# A fitted model's guesses for real and hypothetical materials (not first-principles results)

With ML-r²SCAN, we obtain for Bi₇O₅F₁₁ in C2 a ΔHf of -2.17 eV per atom.
Calculations on amorphous Ho₀.₈Zn₀.₂O₁.₄ in contact with 4H-SiC with ML-r2SCAN with hybrid band edges (remark: a learned potential made the glass; this method failed a lab check; 4f levels left out) yield a conduction band lineup (Ho₀.₈Zn₀.₂O₁.₄ measured from 4H-SiC) of -0.42 eV.
With ML-r²SCAN, we obtain for amorphous 36.2Al₂O₃·36.2SiO₂·18.8SrO·8.7Ta₂O₅ (remark: a learned potential made the glass) a formation energy per atom of -3.09 eV per atom.
Calculations on P-3m1 SiTe2(0001) on Pbcn FeAl3Si2(110) with ML-r2SCAN+rVV10 (remark: this method failed a lab check) yield an ideal work of separation of 1.30 J/m^2.
With ML-r2SCAN+D3, we obtain for amorphous Ge₂₂As₁₇Te₆₁ (remark: a learned potential made the glass) a formation energy per atom of 0.08 eV per atom.
Calculations on KLiCd₃O₄ in R3 (temperature: 300) with ML-r²SCAN yield an isotope-pure κph at T = 300 K, averaged over directions (BTE, r2SCAN) of 1.65 W/m·K.
With ML-r2SCAN+rVV10, we obtain for HfBe₃N₄F₄ in I4/mmm a bulk modulus B of 139 GPa.
With ML-r²SCAN, we obtain for amorphous 54.2SiO₂·20.5K₂O·25.3MgO (remark: a learned potential made the glass) a static k value of 6.57.